Estimates for ideal, clean interfaces

Calculations on Ce(111) on SiC(110) (zinc blende structure) with ML-r²SCAN+rVV10 (remark: this method failed its lab check) yield a reversible work per unit area to separate the interface into two free surfaces of 3.27 J m⁻².
Calculations on a film of Li (110) on lithium niobate-type LiNbO3 (11−20) with ML-r²SCAN+rVV10 (remark: this method failed a lab check: a work of adhesion's change between two substrates) yield a reversible work per unit area to separate the interface into two free surfaces of 1.69 J m⁻².
With ML-r²SCAN+rVV10, we obtain for a MnPt (110) [P4/mmm]/ZrMo2 (111) [Fd-3m] junction a work per unit area to separate the interface into two free surfaces of 4.43 J m⁻².
Calculations on a film of TiAl (101) on BaO-ended cubic perovskite-type BaTiO3 (001) with ML-r²SCAN+rVV10 (remark: this method failed a lab check: a work of adhesion's change between two substrates) yield a reversible work per unit area to separate the interface into two free surfaces of 0.63 J m⁻².
Calculations on a LiPd (10-10) [P-6m2]/Nb3B2 (111) [P4/mbm] junction with ML-r²SCAN+rVV10 yield a work per unit area to separate the interface into two free surfaces of 3.49 J m⁻².
With ML-r²SCAN+rVV10, we obtain for a Nb5Se4 (100) [I4/m]/BiInO3 (010) [Pna21] junction (remark: this method failed a lab check: work of separation) a work per unit area to separate the interface into two free surfaces of 0.89 J m⁻².
Calculations on a Sr (0001) [P63/mmc]/Ta2Te3 (20-1) [C2/m] junction with ML-r²SCAN+rVV10 yield a work per unit area to separate the interface into two free surfaces of 1.35 J m⁻².
Calculations on a ThSe (100) [Fm-3m]/BaB2Se6 (001) [Cmce] junction with ML-r²SCAN+rVV10 (remark: this method failed a lab check: work of separation) yield a work per unit area to separate the interface into two free surfaces of 0.57 J m⁻².
Calculations on Ce(111) on Sr-ended SrSnO3(010) (orthorhombic perovskite structure) with ML-r²SCAN+rVV10 (remark: this method failed a lab check: a work of adhesion's change between two substrates) yield a reversible work per unit area to separate the interface into two free surfaces of 1.54 J m⁻².
Calculations on a Re (0001) [P63/mmc]/Ba2ZrO4 (110) [I4/mmm] junction with ML-r²SCAN+rVV10 (remark: this method failed a lab check: work of separation) yield a work per unit area to separate the interface into two free surfaces of 1.45 J m⁻².
With ML-r²SCAN+rVV10, we obtain for an ErAs (100) [Fm-3m]/Si3Ge (110) [P-4m2] [diamond structure (100)] junction (remark: this method failed a lab check: work of separation) a work per unit area to separate the interface into two free surfaces of 1.34 J m⁻².
Calculations on a Mg (0001) [P63/mmc]/KO (111) [Cmce] junction with ML-r²SCAN+rVV10 (remark: this method failed a lab check: work of separation) yield a work per unit area to separate the interface into two free surfaces of 0.26 J m⁻².
With ML-r²SCAN+rVV10, we obtain for a Co (110) [Fm-3m]/Ti3Se4 (10-10) [P63/m] junction a work per unit area to separate the interface into two free surfaces of 2.32 J m⁻².
Calculations on a ZnS (111)B [F-43m]/PbSe (111) [Fm-3m] junction with ML-r²SCAN+rVV10 yield a work per unit area to separate the interface into two free surfaces of 0.74 J m⁻².
Calculations on P63/mmc Be(10-10) on Pmmn Cu3Al(100) with ML-r²SCAN+rVV10 yield a work per unit area to separate the interface into two free surfaces of 3.31 J m⁻².
Calculations on a ZrCoBi (100) [F-43m]/NdOBr (001) [P4/nmm] junction with ML-r²SCAN+rVV10 yield a work per unit area to separate the interface into two free surfaces of 0.49 J m⁻².
Calculations on Fm-3m YSb(100) on P42/mnm MnF2(110) with ML-r²SCAN+rVV10 (remark: this method failed a lab check: work of separation) yield a work per unit area to separate the interface into two free surfaces of 1.01 J m⁻².
With ML-r²SCAN+rVV10, we obtain for Pm-3m MgPd(110) on F-43m AgI(110) (remark: this method failed a lab check: work of separation) a work per unit area to separate the interface into two free surfaces of 1 J m⁻².
With ML-r²SCAN+rVV10, we obtain for Fm-3m TiC(100) on Fm-3m Au(111) a work per unit area to separate the interface into two free surfaces of 1.65 J m⁻².
With ML-r²SCAN+rVV10, we obtain for a MgAu (110) [Pm-3m]/ThNi2 (10-11) [P6/mmm] junction a work per unit area to separate the interface into two free surfaces of 2.16 J m⁻².
With ML-r²SCAN+rVV10, we obtain for Pmmm KAuO2(010) on F-43m CdS(100) a work per unit area to separate the interface into two free surfaces of 0.63 J m⁻².
With ML-r²SCAN+rVV10, we obtain for a film of Ti (0001) on rhombohedral perovskite-type LaAlO3 (10−14) (remark: this method failed a lab check: a work of adhesion's change between two substrates) a reversible work per unit area to separate the interface into two free surfaces of 2.56 J m⁻².
Calculations on a Cu3Al (021) [Pmmn]/NdSe (100) [Fm-3m] junction with ML-r²SCAN+rVV10 yield a work per unit area to separate the interface into two free surfaces of 1.79 J m⁻².
Calculations on a GdVO4 (100) [I41/amd]/BiPO4 (10-10) [P3121] junction with ML-r²SCAN+rVV10 yield a work per unit area to separate the interface into two free surfaces of 1.35 J m⁻².